Surrogate-model predictions for real and hypothetical materials:

With ML-r2SCAN+rVV10, we obtain for CsNi2As2 (space group I4/mmm) a formation energy of -0.46 eV per atom.

With ML-r2SCAN with hybrid band edges, after melting in r2SCAN, we obtain for the interface between a-Hf0.9Fe0.1O1.95 and Si (remark: this method failed a lab check) a ΔE_c (barrier for electrons) of 1.35 eV.

Calculations on P-3m1 La2O2Se(01-11) on I-42m Cu2ZnGeS4(001) with ML-r2SCAN+rVV10 with HSE06 band edges yield an E_v(film) - E_v(substrate) of -0.53 eV.

Calculations on Ba2Pu2BiNO12 (space group I-4) with ML-r2SCAN+U yield a high-frequency relative permittivity of 4.43.

With an ML model of a dielectric-dependent hybrid+SOC, we obtain for the SrHf0.5Sn0.5O3/LaSc0.75In0.25O3 heterojunction, strained to NdScO3 (001) (remark: this method failed a lab check) an E_c(second layer) - E_c(first layer) of 0.29 eV.

With an ML model of a dielectric-dependent hybrid+SOC, we obtain for the PbZr0.75Sn0.25O3/BaSnO3 heterojunction, strained to Ba0.5Ca0.5HfO3 (001) (remark: this method failed a lab check) an E_v(first layer) - E_v(second layer) of 1.19 eV.

Calculations on InAsIrBr2 (space group P4/mbm) with ML-r2SCAN+U+rVV10 yield a shear modulus G of 18.4 GPa.

With ML-r2SCAN, we obtain for TiCoSn (114) (space group Pnma) a r²SCAN ΔE_ads(S) of -2.73 eV.